Estimates, from a fitted model

# ML-estimated thermal conductivity [W/(m K)]; ML-estimated Young's modulus [GPa]
Rb5As3.76F0.24: 0.56 21.0
Ni3O4: 10 193
MgSnSb2: 4.0 44.9
KNdW2S8: 1.3 34.0
VRb3Se4: 0.73 17.0
Mn1.92Ca0.08SiO4 (Pnma): 2.9 132
CrAlO3: 8 351
InICl: 0.73 16.2